Estimates, from a fitted model

Each compound, then its ML-estimated highest phonon frequency [cm⁻¹]
F2, 1108
Sr₀.₉₈Ba₀.₀₂S, 207
LuCr₃(InO₃)₄ (space group R32), 713
RbPt₂S₃, 374
CaBiS(AsS₄), 413
Ni0.4Ca0.6TiO3, 797
NbPtGe₀.₉Si₀.₁, 323
Ga4Si2.25P0.4, 393
Co₆.₉₁Ni₂.₀₉S₈ (space group Fm-3m), 374
KCr₁.₂Co₁.₈Se₈, 315
Ba₀.₀₄Pb₀.₉₆Se, 45.2
PrZnO3, 629
Mg2As1.45P0.55O7, 1133
Zr₃Tl₂SnF₁₈, 666
Cu₃Ag₂Ge₃, 236
Tl₂Mg₃Te₄, 265